Machine-learning estimates, not calculations

According to surrogate r2SCAN+rVV10, I-42d CuGaTe2(110)/Im-3 IrAs3(110) has a work of separation per unit area of 1.37 J m-2.

According to surrogate r2SCAN+rVV10, Fm-3m Pt(100)/P-3m1 Ba3MgNb2O9(01-11) (remark: this method failed a lab check: work of separation) has a work of separation per unit area of 1.99 J m-2.

According to surrogate r2SCAN+rVV10, Sr(001) on a Ni2B(112) substrate (remark: this method has passed no lab check, and failed one on pairs that react) has an interface separation energy of 2.36 J m-2.

At the surrogate r2SCAN+rVV10 level, Fm-3m ZrC(100)/Pm-3m BaZrO3(100) (remark: this method failed a lab check: work of separation) shows a work of separation per unit area of 1.23 J m-2.

According to surrogate r2SCAN+rVV10, F-43m ZnSe(110)/P4/nmm BaZrN2(001) has a work of separation per unit area of 0.56 J m-2.

At the surrogate r2SCAN+rVV10 level, I4/mmm Ba2ZrO4(001) on P4/nmm NaMgAs(101) shows a work of separation per unit area of 1.38 J m-2.

At the surrogate r2SCAN+rVV10 level, P6_3/mmc AlTi4N3(0001)/Fm-3m PbS(100) (remark: this method failed a lab check: work of separation) shows a work of separation per unit area of 3.5 J m-2.

According to surrogate r2SCAN+rVV10, Fm-3m RbH(110) on Fm-3m LiI(111) has a work of separation per unit area of 0.53 J m-2.

According to surrogate r2SCAN+rVV10, Fd-3m HfW2(111) on Pm-3m MgAg(110) has a work of separation per unit area of 3.37 J m-2.

According to surrogate r2SCAN+rVV10, Fm-3m Pb(111)/P6/mmm YSi2(10-10) has a work of separation per unit area of 1.1 J m-2.

At the surrogate r2SCAN+rVV10 level, R3m GeTe(11-20) on R-3m KYS2(10-14) shows a work of separation per unit area of 0.48 J m-2.

At the surrogate r2SCAN+rVV10 level, Im-3m Ta(100)/P6_3/mmc V2AlC(0001) shows a work of separation per unit area of 4.47 J m-2.

At the surrogate r2SCAN+rVV10 level, Pm-3m MgPd(100)/P6_422 TaSi2(0001) shows a work of separation per unit area of 3.48 J m-2.

At the surrogate r2SCAN+rVV10 level, P4/mmm TaRu(101)/P4/nmm NaMgAs(001) (remark: this method failed a lab check: work of separation) shows a work of separation per unit area of 0.88 J m-2.

According to surrogate r2SCAN+rVV10, P4/mmm MnAl(001)/Pnnm InS(100) (remark: this method failed a lab check: work of separation) has a work of separation per unit area of 2.03 J m-2.

At the surrogate r2SCAN+rVV10 level, P-6m2 LiPd(10-10)/R-3m PtCoO2(0001) shows a work of separation per unit area of 4.48 J m-2.

According to surrogate r2SCAN+rVV10, Pnnm CuSe2(010)/C2/c Cu6Sn5(100) has a work of separation per unit area of 0.86 J m-2.

At the surrogate r2SCAN+rVV10 level, I4/mcm Fe2B(001)/I4/mmm Ca4As2O(001) (remark: this method failed a lab check: work of separation) shows a work of separation per unit area of 1.52 J m-2.

At the surrogate r2SCAN+rVV10 level, P6_3/mmc Mg(0001)/Fm-3m SrCl2(110) (remark: this method failed a lab check: work of separation) shows a work of separation per unit area of 0.24 J m-2.

At the surrogate r2SCAN+rVV10 level, Pm-3m SrTl(111)/P-3m1 Ba5Ta4O15(0001) (remark: this method failed a lab check: work of separation) shows a work of separation per unit area of 1.53 J m-2.

According to surrogate r2SCAN+rVV10, Fm-3m Au(111)/R-3m B(10-11) (remark: this method failed a lab check: work of separation) has a work of separation per unit area of 2.75 J m-2.

According to surrogate r2SCAN+rVV10, C2/m Ni3Sn4(100) on Fm-3m PaAs(100) has a work of separation per unit area of 2.47 J m-2.

According to surrogate r2SCAN+rVV10, P-3m1 La2O3(0001)/I4/m Ga2Te5(100) has a work of separation per unit area of 0.4 J m-2.

According to surrogate r2SCAN+rVV10, P4/nmm PaAs2(001) on Fm-3m Ag(100) has a work of separation per unit area of 1.68 J m-2.